AgCuCdGeTe4 (space group I-4) by ML-r2SCAN -> electronic contribution to the dielectric constant from r2SCAN 13.9
monoclinic SrMg₃GeN₄ (space group P2₁, monoclinic) by ML-HSE06 -> high-frequency relative permittivity 4.80
monoclinic AgScS₂ (space group C2/m, monoclinic) by ML-r2SCAN -> electronic contribution to the dielectric constant from r2SCAN 7.37
rhombohedral YNb₃O₆ (space group R32, rhombohedral) by ML-HSE06, on the structure from r2SCAN -> high-frequency relative permittivity 7.89
trigonal LuAuS₂ (space group P3m1, trigonal) by ML-HSE06 -> high-frequency relative permittivity 6.54
triclinic BaSr₄Ca₂Te₃O₄ (space group P-1, triclinic) by ML-HSE06 -> high-frequency relative permittivity 4.56
NaFe(SbO4)(OH) (space group P-1) by ML-HSE06 -> high-frequency relative permittivity 3.67
triclinic Bi₃PtGa₅O₁₄ (space group P1, triclinic) by ML-HSE06 -> high-frequency relative permittivity 4.50